Estimated by a model fitted to DFT

Compound; Space group; System; Functional; Remark; Result
monoclinic ZrO2; P21/c; Ti on Zr's site next to Ti on Zr's site; ML-HSE06; -; association energy for Ti_{Zr}^+ + Ti_{Zr}^+ -> (Ti_{Zr}–Ti_{Zr})^2+ (> 0 is attractive) 0.03 eV
fluorite-type CaF2; -; Sb interstitial migration, +1 charge state; ML-HSE06; -; migration barrier 1.17 eV
3C-CSi; -; migration of the Co_{Si}–V_{Si} pair, +3 charge state; ML-predicted r2SCAN; -; migration barrier 5.97 eV
hexagonal GaN; -; vacancy on the Ga sublattice adjacent to Cu in an interstitial position (V_{Ga}–Cu_{i}); ML-HSE06; shallow levels aren't counted; ε(2+/+) − E_v 0.03 eV
HfO2; Pca21; Hf-site Y adjacent to Cu in an interstitial position (Y_{Hf}–Cu_{i}); estimated HSE06; -; association energy for neutral pair from neutral constituents (> 0 is attractive) 4.89 eV
HfZrO4; Pc; Al on Zr's site next to As on O's site, an ordered alloy; ML-HSE06; shallow levels aren't counted; ε(2+/0) − E_v 2.67 eV
α-quartz O2Si; -; Si-site Al adjacent to Si-site Be (Al_{Si}–Be_{Si}); surrogate HSE06; -; association energy for Al_{Si}^0 + Be_{Si}^+ -> (Al_{Si}–Be_{Si})^+ (> 0 is attractive) 1.48 eV
YOF; R-3m; S migration by the interstitial mechanism, rhombohedral, charge -2; ML-predicted r2SCAN; -; migration barrier 1.55 eV
beta-Ga2O3; -; Ga-site Si adjacent to F in an interstitial position (Si_{Ga}–F_{i}); surrogate HSE06; -; association energy for Si_{Ga}^+ + F_{i}^- -> (Si_{Ga}–F_{i})^0 (> 0 is attractive) 0.41 eV
AlN; P63mc; Mn migration by the interstitial mechanism, wurtzite, charge +2; surrogate r2SCAN; -; migration barrier 1.82 eV
diamond cubic Si; -; vanadium substitutional adjacent to Ni in an interstitial position; surrogate HSE06; -; association energy for neutral pair from neutral constituents (> 0 is attractive) 0.3 eV
diamond-cubic Ge; Fd-3m; B on Ge's site next to interstitial F; ML-estimated HSE06; shallow levels aren't counted; ε(0/2-) − E_v 0.58 eV
wurtzite ZnO; P63mc; Ga on Zn's site next to interstitial Li; ML-predicted HSE06; -; association energy for E_F = E_v + E_g/2 (> 0 is attractive) -0.56 eV
α-Al2O3; R-3c; W on Al's site next to interstitial O; surrogate HSE06; -; association energy for W_{Al}^+ + O_{i}^- -> (W_{Al}–O_{i})^0 (> 0 is attractive) 2.72 eV
C-type O3Sc2; -; O-site As adjacent to Sc-site Mg (As_{O}–Mg_{Sc}); ML-HSE06; -; association energy for As_{O}^5+ + Mg_{Sc}^- -> (As_{O}–Mg_{Sc})^4+ (> 0 is attractive) 2.58 eV
alpha-BeO; -; O-site P adjacent to F in an interstitial position (P_{O}–F_{i}); estimated HSE06; -; association energy for P_{O}^2+ + F_{i}^+ -> (P_{O}–F_{i})^3+ (> 0 is attractive) 3.86 eV